# A fitted model's guesses for real and hypothetical materials

With ML-r2SCAN+rVV10 shifted to the HSE06 gap, we obtain for orthorhombic As<sub>2</sub>Li<sub>2</sub>Si [Ibam] an ideal solar cell efficiency η (thickness L = 0.5 μm, direct absorption) of 11.1 %.
With ML-r2SCAN+rVV10 shifted to the HSE06 gap, we obtain for monoclinic Cl<sub>8</sub>CuH<sub>2</sub>Ru [C2/m] a lowest photon energy with direct absorption coefficient α<sub>dir</sub> ≥ 1 μm⁻¹ of 1.74 eV.
Calculations on SrFe(CO3)2 [P-1] with ML-r2SCAN+U yield a CB1–CB2 separation within the CBM spin channel of 0.13 eV.
With ML-r²SCAN, we obtain for rhombohedral As<sub>6</sub>BaO<sub>24</sub>Zr<sub>4</sub> [R-3] a widest gap in the phonon density of states of 286 cm⁻¹.
With ML-r²SCAN, we obtain for monoclinic Cu<sub>2</sub>P<sub>2</sub>Se<sub>7</sub> [C2/c] an elastic constant C<sub>33</sub> of 38 GPa.
Calculations on NaCl-type hafnium monoxide with ML-r²SCAN yield a crystal binding energy relative to isolated atoms of 6.94 eV/atom.
Calculations on rhombohedral C<sub>2</sub>O<sub>6</sub>SnSr [R-3] with ML-r²SCAN yield an elastic constant C<sub>12</sub> of 67 GPa.
Calculations on monoclinic Al<sub>4</sub>Ga<sub>4</sub>PSb<sub>7</sub> [P2<sub>1</sub>/m] with ML-r2SCAN+rVV10 yield a lattice vibrational free energy at 298 K of -23 meV atom⁻¹.
With ML-r2SCAN+rVV10 shifted to the HSE06 gap, we obtain for orthorhombic As<sub>2</sub>Ba<sub>5</sub>O<sub>2</sub> [Imma] a n<sub>c</sub>(589 nm) of 3.14.
With ML-r²SCAN, we obtain for a neutral N vacancy in TiGe23N32 [P-43m] (N-rich) an unrelaxed E<sub>form</sub> of 2.60 eV.
Calculations on orthorhombic IrLa<sub>2</sub>Rh [Amm2] with ML-r²SCAN yield a reflectance (λ = 550 nm) of 58.5 %.
With ML-r²SCAN, we obtain for orthorhombic titanium monosulfide (TiS) [Pnma] an ε<sub>2</sub>^inter(2 eV) of 17.2.
Calculations on monoclinic C<sub>3</sub>H<sub>10</sub>Cl<sub>3</sub>NSn [P2<sub>1</sub>] with ML-r2SCAN+rVV10 shifted to the HSE06 gap yield a lowest photon energy with direct absorption coefficient α<sub>dir</sub> ≥ 1 μm⁻¹ of 4.12 eV.
Calculations on tetragonal BRhSc<sub>2</sub>Zr [P4/mmm] with ML-r²SCAN yield an absorption cross section per particle volume (C<sub>abs</sub>/V) for a small sphere immersed in water, 700 to 1350 nm of 6.54 μm²/μm³.
With ML-r²SCAN, we obtain for orthorhombic Co<sub>5</sub>NiPd<sub>12</sub>Ti<sub>15</sub> [Immm] an ε<sub>2</sub>^inter(0.75 eV) of 54.
With ML-r²SCAN, we obtain for AgAs2Sn4 [R-3m] a formation energy E<sub>f</sub> calculated with spin–orbit coupling (SOC) of 0.00 eV/atom.